Surrogate-model predictions

Formula	Symmetry	System	Method	Result
monoclinic HfO2	P21/c	Fe on Hf's site next to Si on Hf's site	ML-DFT-HSE06	binding energy of the complex for (Fe(Hf)–Si(Hf))[3-] formed from Fe(Hf)[2-] + Si(Hf)[-] (positive if bound) 0.02 eV
rutile SnO2	P42/mnm	Re on Sn's site next to interstitial H	ML-predicted DFT-HSE06	binding energy of the complex for Fermi level in the middle of the gap (positive if bound) -0.91 eV
AlN (aluminum nitride)	-	carbon dopant on an aluminum site paired with a silicon dopant on a nitrogen site (C(Al)–Si(N))	estimated DFT-HSE06	binding energy of the complex for neutral pair from neutral constituents (positive if bound) 5.03 eV
α-Al2O3	R-3c	C on Al's site next to interstitial F	ML-predicted DFT-HSE06	binding energy of the complex for (C(Al)–F(i))[+] formed from C(Al)[+] + F(i)[0] (positive if bound) 1.33 eV
4H-silicon carbide	-	phosphorus dopant on a silicon site paired with a potassium interstitial (P(Si)–K(i))	ML-predicted DFT-HSE06	binding energy of the complex for (P(Si)–K(i))[0] formed from P(Si)[+] + K(i)[+] + 2 e⁻ (positive if bound) 0.26 eV
α-quartz silicon dioxide	-	carbon dopant on a silicon site paired with a phosphorus dopant on an oxygen site (C(Si)–P(O))	ML-estimated DFT-HSE06	binding energy of the complex for (C(Si)–P(O))[0] formed from C(Si)[0] + P(O)[0] (positive if bound) 2.15 eV
zircon-type ZrSiO4	-	cadmium dopant on a silicon site paired with a potassium dopant on a silicon site (Cd(Si)–K(Si))	ML-estimated DFT-HSE06	binding energy of the complex for Fermi level at the valence band maximum (positive if bound) 0.09 eV
bixbyite In2O3	Ia-3	vacancy of O next to interstitial vanadium (V, which isn't a vacancy)	ML-DFT-HSE06	binding energy of the complex for Fermi level at the conduction band minimum (positive if bound) 0.7 eV
h-BN	P63/mmc	C on N's site next to Nb on B's site	estimated DFT-HSE06	binding energy of the complex for (C(N)–Nb(B))[-] formed from C(N)[-] + Nb(B)[0] (positive if bound) 0.69 eV
wurtzite GaN	P63mc	Al on Ga's site next to interstitial Co	ML-estimated DFT-HSE06	binding energy of the complex for (Al(Ga)–Co(i))[3+] formed from Al(Ga)[0] + Co(i)[3+] (positive if bound) -0.05 eV
2H-tungsten disulphide	P63/mmc	magnesium dopant on a tungsten site paired with a strontium dopant on a tungsten site (Mg(W)–Sr(W))	ML-predicted DFT-HSE06	binding energy of the complex for neutral pair from neutral constituents (positive if bound) 1.98 eV
monoclinic zirconium dioxide	-	tin dopant on a zirconium site paired with an yttrium dopant on a zirconium site (Sn(Zr)–Y(Zr))	ML-DFT-HSE06	binding energy of the complex for (Sn(Zr)–Y(Zr))[3-] formed from Sn(Zr)[2-] + Y(Zr)[-] (positive if bound) -0.27 eV
zinc-blende Si0.5Ge0.5	-	gold dopant on a germanium site paired with a zinc dopant on a germanium site (Au(Ge)–Zn(Ge)), an ordered alloy	estimated DFT-HSE06	binding energy of the complex for neutral pair from neutral constituents (positive if bound) 0.85 eV
cubic diamond (carbon)	-	arsenic at a substitutional site paired with a manganese interstitial (As(C)–Mn(i))	surrogate DFT-HSE06	binding energy of the complex for (As(C)–Mn(i))[+] formed from As(C)[+] + Mn(i)[0] (positive if bound) 0.9 eV
Si (silicon)	-	fluorine interstitial paired with a manganese interstitial (F(i)–Mn(i))	ML-DFT-HSE06	binding energy of the complex for (F(i)–Mn(i))[2+] formed from F(i)[+] + Mn(i)[+] (positive if bound) 0.39 eV
2H-tungsten diselenide	-	iron dopant on a tungsten site paired with a scandium dopant on a tungsten site (Fe(W)–Sc(W))	ML-predicted DFT-HSE06	binding energy of the complex for neutral pair from neutral constituents (positive if bound) 0.31 eV
monoclinic gallium(III) oxide	-	tin dopant on a gallium site paired with a cobalt interstitial (Sn(Ga)–Co(i))	ML-estimated DFT-HSE06	binding energy of the complex for (Sn(Ga)–Co(i))[0] formed from Sn(Ga)[+] + Co(i)[+] + 2 e⁻ (positive if bound) -0.43 eV
InGaZnO4 (IGZO)	P2/m	nitrogen dopant on an oxygen site paired with a rhenium dopant on a zinc site (N(O)–Re(Zn)), an ordered alloy	ML-DFT-HSE06	binding energy of the complex for (N(O)–Re(Zn))[2+] formed from N(O)[0] + Re(Zn)[2+] (positive if bound) 1.37 eV
GaAs (gallium(III) arsenide)	-	arsenic antisite on the gallium site paired with a beryllium dopant on a gallium site (As(Ga)–Be(Ga))	estimated DFT-HSE06	binding energy of the complex for Fermi level in the middle of the gap (positive if bound) 0.33 eV
HfSiO4	I41/amd	As on O's site next to In on Hf's site	ML-estimated DFT-HSE06	binding energy of the complex for neutral pair from neutral constituents (positive if bound) 2.91 eV
2H-molybdenum disulphide	P63/mmc	hafnium dopant on a molybdenum site paired with a niobium dopant on a molybdenum site (Hf(Mo)–Nb(Mo))	ML-estimated DFT-HSE06	binding energy of the complex for neutral pair from neutral constituents (positive if bound) -0.04 eV
hexagonal lanthana	P-3m1	sulfur dopant on an oxygen site paired with a hydrogen interstitial (S(O)–H(i))	ML-predicted DFT-HSE06	binding energy of the complex for (S(O)–H(i))[+] formed from S(O)[0] + H(i)[+] (positive if bound) 0.5 eV